Learned estimates of DFT results for possibly hypothetical materials

formula, symmetry, theory, result
CaO3, Aea2, ML-r2SCANh, optical dielectric constant 2.78
Zn3B7As2N7, P3, ML-r2SCAN meta-GGA, optical dielectric constant 5.40
CdBeSn2P4, I-4, ML-r2SCAN meta-GGA, high-frequency dielectric constant ε_∞ (r2SCAN) 10.5
Sn3Te4S2O18, P-3, ML-r2SCAN meta-GGA, high-frequency dielectric constant ε_∞ (r2SCAN) 3.73
FeInS2, P41, ML-r2SCAN meta-GGA, optical dielectric constant 10.4
W4B7N7S8, P1, ML-r2SCAN meta-GGA, optical dielectric constant 7.14
RbHI2, R-3m, ML-r2SCANh, optical dielectric constant 2.78
Cs2CrO4, P-1, ML-HSE06 hybrid DFT, optical dielectric constant 2.69
BaCoP2O7, P-1, ML-r2SCAN and HSE06, optical dielectric constant 2.80
Zn2Hg2TeSe3, C2, ML-HSEsol, optical dielectric constant 8.3
Cs3NbO(HF2)F5, C2/c, ML-HSE06 hybrid DFT, optical dielectric constant 2.17
ZnB2Te2Se2, P1, ML-r2SCAN and r2SCAN+rVV10, optical dielectric constant 8.4